{"formula": "Sc6Zn4NiPd7", "sg": "P-3m1", "xc": "ML-DFT (r2SCAN)", "ħω_p (max) [eV]": 3.94}
{"formula": "BaRuAlP", "sg": "P4/nmm", "xc": "ML-DFT (r2SCAN)", "localized surface plasmon resonance quality factor −ε1/ε2 at 633 nm": 0.25}